# Learned estimates of DFT results

When amorphous Hf31Al31Ni20Ta18 oxide is calculated with ML-r2SCAN (remark: a learned potential made the glass), the low-frequency dielectric constant is 14.9.

We ran ML-r2SCAN on amorphous Ta62Bi38 oxide (remark: a learned potential made the glass) and found that its low-frequency dielectric constant is 24.0.